Predictions of a model fitted to DFT.

formula  space group  method  remark  result
PdTa$_8$Se$_8$  Pnma  ML-HSE  -  predicted band gap 0.00 eV
fluorite-type thorium dioxide (111)–CuZn(110) interface  -  ML-r2SCAN+rVV10  this method failed a lab check  work of separation 0.78 J/m²